{"formula": "C8H5NO", "sg": "P2_1/c, no. 14", "xc": "ML-HSE06", "estimated band-gap energy [eV]": 3.1}
{"formula": "Ga2Ti2O7", "sg": "P2/m", "xc": "ML-HSE06", "estimated band-gap energy [eV]": 4.3}
{"formula": "V4Ge2C", "sg": "P-62m, no. 189", "xc": "ML-HSE06", "estimated band-gap energy [eV]": 0.0}
{"formula": "Mg8Te2Se3S3", "sg": "F23, no. 196", "xc": "ML-GW (G0W0@HSE06)", "estimated band-gap energy [eV]": 3.7}
{"formula": "Zr3Ni4In4", "sg": "I-42m, no. 121", "xc": "ML-HSE06", "estimated band-gap energy [eV]": 0.0}
{"formula": "Cs2AsCl5", "sg": "I4mm", "xc": "ML-HSE06", "estimated band-gap energy [eV]": 4.2}
{"formula": "Ba6Al3Sb6Te18As7", "sg": "P2_1, no. 4", "xc": "ML-HSE06", "estimated band-gap energy [eV]": 1.2}
{"formula": "Li2Cr10Cu5Ag3O20", "sg": "P-6m2, no. 187", "xc": "ML-HSE06", "estimated band-gap energy [eV]": 2.6}
{"formula": "Y3Sc3Al8Bi2O24", "sg": "R3, no. 146", "xc": "ML-HSE06", "estimated band-gap energy [eV]": 5.0}
{"formula": "Y6Se2S3", "sg": "R-3m, no. 166", "xc": "ML-HSE06", "estimated band-gap energy [eV]": 0.0}
{"formula": "Ti3GeO8", "sg": "I-42m, no. 121", "xc": "ML-GW (G0W0@r2SCAN)", "estimated band-gap energy [eV]": 4.4}
{"formula": "Ca2GaAsS5", "sg": "Pnma, no. 62", "xc": "ML-DD-r2SCANH with spin-orbit coupling", "estimated band-gap energy [eV]": 3.3}
{"formula": "C7H8OS2", "sg": "Pca2_1, no. 29", "xc": "ML-HSE06", "estimated band-gap energy [eV]": 3.8}
{"formula": "PdPt5Se12", "sg": "C2/m, no. 12", "xc": "ML-GW (G0W0@HSE06)", "estimated band-gap energy [eV]": 0.6}
{"formula": "Cs2KZrInF10", "sg": "C2/c, no. 15", "xc": "ML-HSE06", "estimated band-gap energy [eV]": 7.9}
{"formula": "K3CaB2N2O6F9", "sg": "C2/m, no. 12", "xc": "ML-HSE06", "estimated band-gap energy [eV]": 5.6}
{"formula": "FePdGa", "sg": "C2/m", "xc": "ML-HSE06", "estimated band-gap energy [eV]": 0.0}
{"formula": "Ca6As2N", "sg": "P2_1/c, no. 14", "xc": "ML-HSE06", "estimated band-gap energy [eV]": 0.0}
{"formula": "Ba3RaPb16Se20", "sg": "P2_1, no. 4", "xc": "ML-DD-RSH-CAM", "estimated band-gap energy [eV]": 1.3}
{"formula": "La6SbP3S2", "sg": "C2/m, no. 12", "xc": "ML-HSE06", "estimated band-gap energy [eV]": 0.0}
{"formula": "RhCrO4(OH)", "sg": "P3", "xc": "ML-HSE06", "estimated band-gap energy [eV]": 1.9}
{"formula": "CuFeV4O12", "sg": "C2, no. 5", "xc": "ML-HSE06", "estimated band-gap energy [eV]": 1.3}
{"formula": "SrLa2MnO6", "sg": "Pmmn", "xc": "ML-HSE06", "estimated band-gap energy [eV]": 3.1}
{"formula": "La2Au4ZnSn", "sg": "P-3m1, no. 164", "xc": "ML-HSE06", "estimated band-gap energy [eV]": 0.0}